Surrogate-model predictions

Within ML-predicted r2SCAN+rVV10, a tungsten mononitride (10-10) (P-6m2)/vanadium phosphide (10-10) (P6₃/mmc) stack is found to have an interface separation energy of 0.6 J/m2.
Within ML-predicted r2SCAN+rVV10, a platinum(100) (Fm-3m)/ZrRu(110) (Pm-3m) stack is found to have an interface separation energy of 5.6 J/m2.
Within ML-predicted r2SCAN+rVV10, an YbPd(110) (Pm-3m)/copper dialuminide (110) (I4/mcm) stack is found to have an interface separation energy of 2.5 J/m2.
Within ML-predicted r2SCAN+rVV10, Pnma SnS(100) on P21/m V2O5(001) is found to have an interface separation energy of 0.5 J/m2.
a ZrNi₃(10-10) (P6₃/mmc)/tin(100) (I4₁/amd) stack was studied in ML-predicted r2SCAN+rVV10, where its interface separation energy equals 2.9 J/m2.
a CoGa₃(111) (P4₂/mnm)/boron(10-11) (R-3m) stack was studied in ML-predicted r2SCAN+rVV10 (remark: this method failed a lab check: work of separation), where its interface separation energy equals 2.8 J/m2.
a lanthanum oxybromide (001) (P4/nmm)/magnesium germanium arsenide (001) (I-42d) stack was studied in ML-predicted r2SCAN+rVV10, where its interface separation energy equals 0.4 J/m2.
Within ML-predicted r2SCAN+rVV10, a cobalt digermanide (110) (Cmce)/SrPd₅(10-10) (P6/mmm) stack is found to have an interface separation energy of 3.6 J/m2.
Within ML-predicted r2SCAN+rVV10, Fm-3m Al(100) on I-42m Cu2CdGeSe4(001) (remark: this method failed a lab check: work of separation) is found to have an interface separation energy of 1 J/m2.
a BaAgP(10-10) (P6₃/mmc)/SrBi₂O₄(100) (C2/m) stack was studied in ML-predicted r2SCAN+rVV10, where its interface separation energy equals 0.4 J/m2.
a film of ruthenium aluminide (110) on TaN-terminated tantalum nitride (0001) (ε-TaN type) was studied in ML-predicted r2SCAN+rVV10 (remark: this method has passed no lab check, and failed one on pairs that react), where its work of interfacial separation per unit area equals 2.8 J/m2.
an Y₂BiO₂(101) (I4/mmm)/cadmium diphosphide (100) (Pna2₁) stack was studied in ML-predicted r2SCAN+rVV10 (remark: this method failed a lab check: work of separation), where its interface separation energy equals 0.8 J/m2.
Within ML-predicted r2SCAN+rVV10, Pnma Cs2S(001) on R-3 CaSnO3(10-14) is found to have an interface separation energy of 0.8 J/m2.
a lead(110) (Fm-3m)/tristrontium silicate (110) (P4/ncc) stack was studied in ML-predicted r2SCAN+rVV10 (remark: this method failed a lab check: work of separation), where its interface separation energy equals 0.8 J/m2.
a vanadium dihydride (111) (Fm-3m)/magnesium bromide (0001) (P-3m1) stack was studied in ML-predicted r2SCAN+rVV10 (remark: this method failed a lab check: work of separation), where its interface separation energy equals 0.2 J/m2.
P63/mmc Tm(0001) on P63/mmc Pt2B(0001) was studied in ML-predicted r2SCAN+rVV10, where its interface separation energy equals 4.6 J/m2.
Within ML-predicted r2SCAN+rVV10, a lithium telluride (111) (Fm-3m)/beryllium telluride (100) (F-43m) stack is found to have an interface separation energy of 0.5 J/m2.
an iron(100) (Im-3m)/mercuric fluoride (110) (Fm-3m) stack was studied in ML-predicted r2SCAN+rVV10 (remark: this method failed a lab check: work of separation), where its interface separation energy equals 2.9 J/m2.
a tungsten disilicide (001) (I4/mmm)/barium tungstate (001) (I4₁/a) stack was studied in ML-predicted r2SCAN+rVV10 (remark: this method failed a lab check: work of separation), where its interface separation energy equals 1.1 J/m2.
Within ML-predicted r2SCAN+rVV10, a thorium monotelluride (110) (Pm-3m)/silicon nitride (10-10) (P31c) stack (remark: this method failed a lab check: work of separation) is found to have an interface separation energy of 2.4 J/m2.
a titanium cobalt antimonide (100) (F-43m)/strontium stannate (010) (Pnma) stack was studied in ML-predicted r2SCAN+rVV10, where its interface separation energy equals 2.3 J/m2.
Within ML-predicted r2SCAN+rVV10, a manganese bismuth (10-10) (P6₃/mmc)/scandium oxysulfide (0001) (P6₃/mmc) stack (remark: this method failed a lab check: work of separation) is found to have an interface separation energy of 0.2 J/m2.
Within ML-predicted r2SCAN+rVV10, a titanium disilicide (021) (Cmcm)/SrMg₂As₂(0001) (P-3m1) stack (remark: this method failed a lab check: work of separation) is found to have an interface separation energy of 1.1 J/m2.
a tungsten(100) (Im-3m)/Cr₃C(010) (Pnma) stack was studied in ML-predicted r2SCAN+rVV10, where its interface separation energy equals 6.5 J/m2.